{"compound": "PtTe/ZrNCl monolayer", "method": "ML-r²SCAN+rVV10 with HSE06 band edges", "remark": "this method failed a lab check", "Schottky barrier Φn [eV]": 0.29}
{"compound": "Cu₃Au (111)/MoSSe monolayer (S side down)", "method": "ML-r²SCAN+rVV10 with HSE06 band edges", "remark": "this method failed a lab check", "Schottky barrier Φn [eV]": 0.39}